Every entry in this file is a machine-learned estimate of what the listed functional would return, not a calculated or measured result. Some random noise has been added.

ML-predicted r²SCAN work of separation (relaxed separated slabs minus the joined interface, per unit area, with the impurity on its preferred side) for an overlayer of Pt (111) on HfO₂ (101) (tetragonal zirconia structure) with aluminum at an areal density of 8.9 nm^-2 at the buried interface (remark: not checked against measurements): 1.18 J/m².
We consider the interface between Cu (111) and MgF₂ (100) (rutile structure) containing boron at 10.7 atoms per nm² (remark: this method failed a lab check: a work of adhesion's change between two substrates), for which the ML-predicted r2SCAN+rVV10 work of separation is about 0.3 J/m².
When W (110) on TaN-ended Ta₂N (101̄1) (ε-Fe2N structure) with an amount of boron equivalent to 0.20 ML between them (remark: not checked against measurements) is treated with ML-predicted r²SCAN, the impurity-modified work of separation is about 3.5 J/m².
For a film of Hf (0001) on HfO₂ (111) (baddeleyite structure) with 11.0 atoms of hydrogen per square nanometre at the interface (remark: this method failed a lab check: a work of adhesion's change between two substrates), the relaxed work of adhesion at the ML-predicted r2SCAN+rVV10 level of theory is 1.6 J/m².
The ML-predicted r2SCAN+rVV10 functional places the relaxed work of separation for Ca (111) in contact with Ti-ended Ti₂AlC (0001) (211 MAX structure) across an interface containing a sheet density of 2.1e14 manganese atoms per cm² (remark: this method has passed no lab check, and failed one on pairs that react) at about 2.3 J/m².
For a system consisting of a layer of Ag (111) on a substrate of LaInO₃ (010) (orthorhombic perovskite structure) with 5.9e14 atoms/cm² of oxygen sandwiched between them (remark: this method failed a lab check: a work of adhesion's change between two substrates), the ML-predicted r2SCAN+rVV10 relaxed work of separation is about 1.90 J/m².
ML-predicted r²SCAN relaxed work of separation (cost per unit area of detaching the film, with the impurity on the more favourable face) for the Cu (111)/TiN (001) (rock salt structure) interface after the addition of oxygen impurities at 7.0e14 cm⁻² (remark: not checked against measurements): 1.45 J/m².
The entry for the Ta (110)-on-CaF₂ (111) (fluorite structure) interface carrying boron at 3.1 atoms per nm² (remark: this method failed a lab check: a work of adhesion's change between two substrates) records the ML-predicted r2SCAN+rVV10 relaxed separation work (lower of the values for leaving the impurity on the film or on the substrate) as about 0.6 J/m².
The entry for an overlayer of Ir (111) on RuO₂ (101) (rutile structure) with a sheet density of 4.1e14 nitrogen atoms per cm² at the buried interface (remark: this method has passed no lab check, and failed one on pairs that react) records the ML-predicted r2SCAN+rVV10 work of separation after relaxation as about 1.6 J/m².
Applied to Bi (0001) in contact with Al-ended Nb₂AlC (0001) (211 MAX structure) across an interface containing an amount of chlorine equivalent to 1.86 ML (remark: not checked against measurements), ML-predicted r²SCAN gives the film-substrate work of separation (including relaxation, with the impurity remaining on the surface where it is more stable) as 0.1 J/m².
For a system consisting of the RuAl (110)-on-TiC (001) (rock salt structure) interface carrying 2.7e14 hydrogen atoms per square centimetre (remark: this method has passed no lab check, and failed one on pairs that react), the ML-predicted r2SCAN+rVV10 separation energy per unit area (after relaxation, impurity kept on the side that minimizes the energy) is 2.8 J/m².
ML-predicted r2SCAN+rVV10 puts the impurity-modified work of separation for the Au (111)/NbN (001) (rock salt structure) boundary decorated with 8.4 atoms/nm² of sulfur (remark: this method has passed no lab check, and failed one on pairs that react) at about 0.6 J/m².
The entry for KBr (001) (rock salt structure) coated with Tl (0001), with 3.1e14 sulfur atoms per square centimetre at the boundary (remark: this method failed a lab check: a work of adhesion's change between two substrates) records the ML-predicted r2SCAN+rVV10 relaxed film-substrate work of separation as 0.17 J/m².
With exchange and correlation described by ML-predicted r²SCAN, the work of separation for the Ta (110)/Ni₂Si (100) (Co2Si structure) junction incorporating an amount of chromium equivalent to 2/3 ML (remark: not checked against measurements) is about 4.1 J/m².
The short answer is that the ML-predicted r²SCAN relaxed interfacial work of separation for Ni (001) bonded to Pd-ended PdCoO₂ (0001) (delafossite structure) with 2.1e14 atoms/cm² of oxygen in between (remark: not checked against measurements) is 3.4 J/m².
In ML-predicted r²SCAN, the work of separation associated with Al (111) on MoSi₂ (101) (molybdenum disilicide structure) with 6.2 atoms/nm² of oxygen where the two meet (remark: not checked against measurements) is 1.2 J/m².
